# Learned estimates of DFT results for materials that may not exist

With ML-r²SCAN+rVV10, we obtain for Li3Eu7B14Se4 (space group P63/mmc) (remark: probably metallic, and in good metals electrons carry most of the heat) a minimum lattice thermal conductivity of 1.0 W/m·K. Calculations on Ni7V (space group P4/mmm) with ML-r2SCAN (remark: probably metallic, and in good metals electrons carry most of the heat) yield a minimum lattice thermal conductivity of 1.5 W/m·K. Calculations on HfZr3B4 (space group Pmm2) with ML-r2SCAN (remark: probably metallic, and in good metals electrons carry most of the heat) yield a minimum lattice thermal conductivity of 1.6 W/m·K. With ML-r2SCAN, we obtain for SrLa7Cu16 (space group Fmm2) (remark: probably metallic, and in good metals electrons carry most of the heat) a minimum lattice thermal conductivity of 0.49 W/m·K. With ML-r2SCAN, we obtain for InKO8Rh4 (space group F-43m) a minimum lattice thermal conductivity of 1.1 W/m·K. Calculations on Mo2Pt6Rh (space group C2/m) with ML-r2SCAN (remark: probably metallic, and in good metals electrons carry most of the heat) yield a minimum lattice thermal conductivity of 0.9 W/m·K. With ML-r2SCAN, we obtain for Al12AuNi4Ru7Ti12 (space group Cm) (remark: probably metallic, and in good metals electrons carry most of the heat) a minimum lattice thermal conductivity of 1.3 W/m·K. Calculations on Zn7Hf(BO3)6 (space group R-3) with ML-r2SCAN yield a minimum lattice thermal conductivity of 1.5 W/m·K. Calculations on BaNiSi (space group Pnma) with ML-r2SCAN (remark: probably metallic, and in good metals electrons carry most of the heat) yield a minimum lattice thermal conductivity of 0.52 W/m·K. With ML-r2SCAN, we obtain for YbAg2In (space group Fm-3m) (remark: probably metallic, and in good metals electrons carry most of the heat) a minimum lattice thermal conductivity of 0.46 W/m·K. Calculations on AlP4Sr4 (space group P42/nmc) with ML-r²SCAN+rVV10 (remark: probably metallic, and in good metals electrons carry most of the heat) yield a minimum lattice thermal conductivity of 0.65 W/m·K. Calculations on Cu2MgO8Te (space group Cmmm) with ML-r²SCAN+U yield a minimum lattice thermal conductivity of 1.7 W/m·K. Calculations on B4IrSc (space group Cmmm) with ML-r2SCAN (remark: probably metallic, and in good metals electrons carry most of the heat) yield a minimum lattice thermal conductivity of 2.0 W/m·K. Calculations on CNi3Sm5 (space group Cmcm) with ML-r2SCAN (remark: probably metallic, and in good metals electrons carry most of the heat) yield a minimum lattice thermal conductivity of 0.49 W/m·K. Calculations on Ge2Sr3LaS6 (space group C2/m) with ML-r²SCAN+rVV10 yield a minimum lattice thermal conductivity of 0.61 W/m·K. With ML-r²SCAN+rVV10, we obtain for BiPt5 (space group Cc) (remark: probably metallic, and in good metals electrons carry most of the heat) a minimum lattice thermal conductivity of 0.52 W/m·K. Calculations on Ca5Sb6Zn (space group P42nm) with ML-r²SCAN+rVV10 (remark: probably metallic, and in good metals electrons carry most of the heat) yield a minimum lattice thermal conductivity of 0.52 W/m·K. With ML-r2SCAN, we obtain for CuMgOsO4 (space group Imma) a minimum lattice thermal conductivity of 1.2 W/m·K. With ML-r²SCAN+U, we obtain for CaMg6O8Zn (space group P4/mmm) a minimum lattice thermal conductivity of 2.4 W/m·K. With ML-r2SCAN, we obtain for Ba2CuNNi (space group P4/mmm) (remark: probably metallic, and in good metals electrons carry most of the heat) a minimum lattice thermal conductivity of 0.57 W/m·K. With ML-r2SCAN, we obtain for Au4Ba5Ca (space group C2/m) (remark: probably metallic, and in good metals electrons carry most of the heat) a minimum lattice thermal conductivity of 0.22 W/m·K. With ML-r2SCAN, we obtain for GaPd2Pt (space group P4/mmm) (remark: probably metallic, and in good metals electrons carry most of the heat) a minimum lattice thermal conductivity of 0.79 W/m·K. Calculations on AlCuTi4 (space group P4/mmm) with ML-r2SCAN (remark: probably metallic, and in good metals electrons carry most of the heat) yield a minimum lattice thermal conductivity of 1.2 W/m·K. With ML-r2SCAN, we obtain for CeGdRe8Si2Zr2 (space group P-62m) (remark: probably metallic, and in good metals electrons carry most of the heat) a minimum lattice thermal conductivity of 0.81 W/m·K.